Output of a DFT surrogate for known or invented materials (not simulated directly)

NdHg(100)/LiAlGe(110) stack by ML-r2SCAN+rVV10 (remark: this method failed a lab check) → work of separation 1.95 J/m²
Nb5Te4(100)/Ti2AlN(0001) stack by ML-r2SCAN+rVV10 (remark: this method failed a lab check) → work of separation 2.07 J/m²
AlGaAs2(100) [zincblende (110)]/KCl(100) stack by ML-r2SCAN+rVV10 (remark: this method failed a lab check) → work of separation 0.24 J/m²
SiS2(010)/ScAlN2(110) [wurtzite (10-10)] stack by ML-r2SCAN+rVV10 (remark: this method failed a lab check) → work of separation 0.42 J/m²
TaNi3(100)/Ta3N5(001) stack by ML-r2SCAN+rVV10 (remark: this method failed a lab check) → work of separation 2.93 J/m²
Fm-3m Li3Sb(110) on P4/nmm Ba2OTe(001), fit 2 by ML-r2SCAN+rVV10 (remark: this method failed a lab check) → work of separation 0.41 J/m²
SrTiO3(100)/BaO2(001) stack, lattice match 2 by ML-r2SCAN+rVV10 (remark: this method failed a lab check) → work of separation 0.89 J/m²
GaP(110)/Rh2S3(001) stack, lattice match 2 by ML-r2SCAN+rVV10 (remark: this method failed a lab check) → work of separation 1.22 J/m²
YPd3(111)/LuN(100) stack by ML-r2SCAN+rVV10 (remark: this method failed a lab check) → work of separation 1.83 J/m²
Ca2Sn(100)/OsSb2(001) stack, lattice match 2 by ML-r2SCAN+rVV10 (remark: this method failed a lab check) → work of separation 1.87 J/m²
NdZn(110)/Ag2SO4(001) stack, lattice match 2 by ML-r2SCAN+rVV10 (remark: this method failed a lab check) → work of separation 2.24 J/m²
P6/mmm YCo5(10-10) on P-3m1 Tm2O2S(01-11) by ML-r2SCAN+rVV10 (remark: this method failed a lab check) → work of separation 1.49 J/m²
Pd3Sn(100)/CuGaTe2(110) stack by ML-r2SCAN+rVV10 (remark: this method failed a lab check) → work of separation 2.06 J/m²
YNi2(111)/CuGaSe2(110) stack by ML-r2SCAN+rVV10 (remark: this method failed a lab check) → work of separation 2.40 J/m²
MnSe(100)/trigonal Si3N4(10-10) stack by ML-r2SCAN+rVV10 (remark: this method failed a lab check) → work of separation 1.54 J/m²
LiZn(111)/Ba2BiSbO6(10-14) stack by ML-r2SCAN+rVV10 (remark: this method failed a lab check) → work of separation 1.51 J/m²
LiCl(100)/PtSi(101) stack by ML-r2SCAN+rVV10 (remark: this method failed a lab check) → work of separation 0.42 J/m²
Ni3P(110)/KI(100) stack by ML-r2SCAN+rVV10 (remark: this method failed a lab check) → work of separation 0.48 J/m²
ZnO(0001)A/Na2Se(110) stack by ML-r2SCAN+rVV10 (remark: this method failed a lab check) → work of separation 1.19 J/m²
YGa2(11-20)/GaAsO4(0001) stack by ML-r2SCAN+rVV10 (remark: this method failed a lab check) → work of separation 1.98 J/m²
Cmc21 Si2N2O(010) on P63/mmc MnSb(10-10) by ML-r2SCAN+rVV10 (remark: this method failed a lab check) → work of separation 1.18 J/m²
La2O2S(0001)/cubic CdS(110) stack by ML-r2SCAN+rVV10 (remark: this method failed a lab check) → work of separation 0.63 J/m²
BaSnO3(100)/rhombohedral MoS2(0001) stack by ML-r2SCAN+rVV10 (remark: this method failed a lab check) → work of separation 0.56 J/m²
LaRh(010)/SrMg2Sb2(0001) stack by ML-r2SCAN+rVV10 (remark: this method failed a lab check) → work of separation 1.24 J/m²